# A fitted model's guesses for real and hypothetical materials (not simulated directly)

ML-r2SCAN predicts that the (11-20) surface of PKU-5 (Al4B6O15) (from the bulk band edges) has an electron affinity of 1.93 eV.